Estimates, from a fitted model

# ML-estimated melting temperature [kelvin]; ML-estimated thermal conductivity [W/m·K]; ML-estimated modulus of elasticity [GPa]; ML-estimated enthalpy of formation from the elements [eV per atom]; ML-estimated highest phonon frequency [meV]
cobalt lead bromide CoPbBr4, 661 0.72 20.3 -0.82 27.2
K-Cd compound K2Cd5, 613 19 27.8 -0.12 18.4
lithium iron oxide Li7Fe3O8, 1334 4.8 140 -1.99 86.4
scandium bromide ScBr3, 1009 1.7 25.9 -1.99 35.0
YbGe, 1538 14 94 -0.81 23.8
strontium calcium bromide Sr2CaBr6, 962 0.8 27.6 -2.43 22.9
Au-In compound AuIn (space group Pnma), 760 56 64 -0.24 19.3
cesium calcium bromide Cs4CaBr6, 971 0.52 18.0 -2.19 19.5